| compound | symmetry | theory | formation energy [eV/atom] |
|---|---|---|---|
| CuAcGaTiO6 | P42/mmc, tetragonal | ML-PBE0 | -2.50 |